ML-r2SCAN gives MgAlIn4Ga6Co (space group P4/mmm) an incompressibility of 61 GPa.